Values estimated by a neural network.

[ML-r2SCAN with hybrid band edges] amorphous In2O3 on SiGe3 (remark: a learned potential made the glass; this method failed a lab check): electron tunneling barrier = -1.16 eV
[ML-r2SCAN+rVV10] Ga7AlSb4P4 (space group P-42m), (102) surface: surface energy γ = 0.81 J/m^2